# Output of a DFT surrogate (not simulated directly)

[ML-r²SCAN] MnGaO3 in Pca21: bulk modulus = 181 GPa
[ML-r²SCAN] Ca16Hf6TiSn9N32 in C2/m: formation energy = -1.13 eV/atom
[ML-r²SCAN] Sr5Si2N6 in C2/m: static dielectric constant = 20.6
[ML-GGA-PBEsol] calcium magnesium zinc oxide CaMg30ZnO32 in P2_1/c: bulk modulus = 159 GPa
[ML-r²SCAN+rVV10] radium tin sulfide Ra3SnS4 in I4/mmm, (100) surface plane, from the bulk band edges: ionization potential = 3.60 eV
[ML-r²SCAN] InSbS in C2/m: formation energy = -0.44 eV/atom
[ML-BEEF-vdW, on RPBE's structures] intermetallic Ce3Co5Al19(221) surface in Cmcm: adsorption energy of Cl by BEEF-vdW = -2.02 eV
[ML-r²SCAN+rVV10] Al3Sc(111) on Sr-ended SrHfO3(010) (orthorhombic perovskite structure) (remark: this method failed a lab check): work of separation = 1.03 J/m²
[ML-r²SCAN] NaCrTeS4 in P1: estimated band gap = 1.29 eV
[an ML model of the study of a defect (r²SCAN+rVV10, against HSE06's band edges)] boron monoxide (BO) in C2/m, H_i defect (remark: further charges may be stable): defect's formation energy in mid-gap, under the growth that favours it = 2.34 eV
[ML-r²SCAN] scandium palladium germanide Sc4Pd7Ge6 in Im-3m: plasma frequency = 2.64 eV
[ML-r²SCAN on a learned potential's paths] barium lanthanum silicide BaLaSi4 in P3m1, Si vacancy hopping, path: the easiest: migration barrier = 0.79 eV
[ML-HSE06 + spin-orbit coupling] InGaAs (In fraction 0.875)/In0.0625Al0.3125Ga0.625As heterojunction, (001) orientation, at the in-plane lattice constant of GaAs (remark: this method failed a lab check): electron barrier from the first layer into the second = 0.79 eV
[ML-r²SCAN with HSE06 band edges] OsB2 contact on BeTe(001) (remark: this method failed a lab check): electron barrier = 1.71 eV
[ML-GGA-PBEsol] Ti6GaC in R-3: shear modulus = 56 GPa
[ML-HSE] HfTi3O8 in P-1, interstitial O (remark: further charges may be stable): transition level above valence band (+1/0) = 1.18 eV